These calculated values have been blurred a little, so none is exact

When Mn_i diffusion in zircon-type HfSiO4 [I41/amd] (neutral, unpaired electrons: 3) is calculated with approximate r2SCAN meta-GGA, the migration energy (E_m) parallel to [0 0 1] is 0.15 eV.
When migration of the Al_In–V_In pair in InP (-3 charge state) is calculated with approximate HSE06 hybrid DFT, the migration barrier in all three dimensions is 2.06 eV.
When Ru migration by the vacancy mechanism in CoSi2 [Fm-3m] (fluorite-type, on Co's site, paired with a vacancy of Co) is calculated with approximate r2SCAN meta-GGA, the migration barrier in all three dimensions is 2.55 eV.
When Ti_i diffusion in rhombohedral LiTaO3 [R3c] (+4 charge state) is calculated with approximate HSE06 hybrid DFT, the migration barrier in all three dimensions is 3.22 eV.
When Cl migration by the vacancy mechanism in ZnTe [F-43m] (zinc-blende, on Te's site, paired with a vacancy of Te, charge +1) is calculated with approximate HSE06 hybrid DFT, the migration barrier in all three dimensions is 1.94 eV.
We ran approximate r2SCAN meta-GGA on Ge migration by the interstitial mechanism in InGaAs2 [P-4m2] (ordered zinc-blende, charge +2) and found that its migration barrier within the (0 0 1) plane is 1.25 eV.
We ran approximate r2SCAN meta-GGA on migration of the Co_Cu–V_Cu pair in Cu and found that its migration barrier in all three dimensions is 0.58 eV.
We ran approximate r2SCAN meta-GGA on Mg migration by the vacancy mechanism in Ta [Im-3m] (bcc, on Ta's site, paired with a vacancy of Ta) and found that its migration barrier in all three dimensions is 0.5 eV.
We ran approximate r2SCAN meta-GGA on migration of the Mg_Hf–V_Hf pair in polar orthorhombic HfO2 [Pca21] (-6 charge state) (remark: The guest and the vacancy have formal charges of one sign, so they may repel, and be kept together only by the definition) and found that its migration energy (E_m) parallel to [0 0 1] is 2.66 eV.
When Ni_i diffusion in corundum Al2O3 [R-3c] (neutral) is calculated with approximate HSE06 hybrid DFT, the migration barrier in all three dimensions is 1.25 eV.
We ran approximate r2SCAN meta-GGA on migration of the S_O–V_O pair in wurtzite BeO [P63mc] (neutral) (remark: At the highest saddle the closed shell isn't the lowest electronic state) and found that its migration barrier within the (0 0 1) plane is 5.21 eV.
When S_i diffusion in Si (neutral) is calculated with approximate r2SCAN meta-GGA, the migration barrier in all three dimensions is 1.35 eV.
When K migration by the interstitial mechanism in InGaZnO4 [P2/m] (ordered crystalline, charge +1) is calculated with approximate r2SCAN meta-GGA (remark: r2SCAN's barrier changed by -0.36 eV from the smaller supercell to the larger, so it may not be converged in the cell's size; In r2SCAN a form with the displaced host atom further from the guest, or the host further rearranged, lies up to 0.2 eV below the lowest compact form), the migration energy (E_m) parallel to [0 1 0] is 0.61 eV.
When La_i diffusion in bulk 2H-WSe2 [P63/mmc] (+3 charge state) is calculated with approximate r2SCAN meta-GGA (remark: r2SCAN's barrier changed by -0.38 eV from the smaller supercell to the larger, so it may not be converged in the cell's size), the migration barrier within the (0 0 1) plane is 1.23 eV.
When Pt_i diffusion in fluorite-type CaF2 [Fm-3m] (neutral) is calculated with approximate HSE06 hybrid DFT, the migration barrier in all three dimensions is 0.52 eV.
We ran approximate r2SCAN meta-GGA on migration of the Ge_Ni–V_Ni pair in fluorite-type NiSi2 [Fm-3m] (remark: In r2SCAN the search met a form with two or more host atoms on other elements' sites, 3.1 eV under the path's top) and found that its migration barrier in all three dimensions is 3.29 eV.